Neural-network predictions for known or invented materials (not simulated directly).

We ran ML-r2SCAN meta-GGA on Ba5Co8Sb2H22 (space group Pmma) and found that its largest site-resolved magnetic moment is 1.56 μ_B.
When MoMgSn4 (space group I4/mcm) is calculated with ML-r2SCAN meta-GGA, the width of the energy range where the principal components of Re ε differ in sign is 0.000 eV.
We ran ML-r2SCAN+rVV10 and r2SCAN on Ga2AlAsS3 (space group Cm) and found that its electron-polaron mass m_pol is 0.252 m0.
We ran ML-r2SCAN+rVV10 shifted to the HSE06 gap on (NF4)2S5 (space group P21/c) and found that its V_d is 14.1.
When Ba18Al15In3Sn3Rh2 (space group Amm2) is calculated with ML-r2SCAN meta-GGA, the interband part of Im ε(ω) at a photon energy of 0.75 eV is 22.7.
When ordered Mg0.75Cd0.25Se (space group Pmn21) (300 K) is calculated with ML-r2SCAN+rVV10, the heat-capacity-weighted anharmonic phonon linewidth as a percentage of frequency is 0.92.
We ran ML-r2SCAN meta-GGA on Zn2MoO5 (space group C2) and found that its electron effective mass along [001] is 2.36 m0.
We ran ML-r2SCAN meta-GGA on ordered Zr0.5Ti0.5Si2 (space group Amm2) and found that its interband part of Im ε(ω) at a photon energy of 2 eV is 24.2.